A fitted model's guesses for known or invented materials (not first-principles results)

Task: estimate the ML-r2SCAN0 result for LaO$_{4}$RbZr (P$\bar{4}$2$_{1}$m).
Answer: static ε$_{r}$ 17.7

Q: What does ML-r2SCAN+rVV10 give for fcc Au(100) on top of tetragonal Sr$_{2}$Nb$_{5}$O$_{9}$(001) (remark: this method failed a lab check)?
A: The work per unit area to separate the interface into two free surfaces is 1.63 J m-2.

Q: What does ML-r2SCAN+rVV10 give for Fm-3m CaO(100) on P42/mbc SeO2(100) (remark: this method failed a lab check)?
A: The work per unit area to separate the interface into two free surfaces is 0.29 J m-2.

Q: What does an ML model of a learned potential give for amorphous La54Ti31Ta15 oxynitride with 23% N?
A: The density ρ is 5.88 g/cm^3.

Q: What does ML-DFT-r2SCAN give for FePt$_{6}$Tm(101) surface (P4/mmm)?
A: The vacuum work function is 4.59 eV.

Q: What does ML-DD-RSH-CAM give for interstitial P in Zn3P2 (P42/nmc) (remark: further charges may be stable)?
A: The transition level ε(0/−1) measured from the VBM is 0.62 eV.

Task: estimate the ML-r2SCAN+U result for GdNbO$_{6}$Zr (P4$_{2}$nm).
Answer: effective mass of holes 2.24 m_e

Q: What does ML-DFT-HSE06 give for Ti incorporated on the Zr sublattice in S$_{2}$Zr (Pca2$_{1}$) (remark: further charges may be stable)?
A: The transition level ε(0/−1) measured from the VBM is 1.53 eV.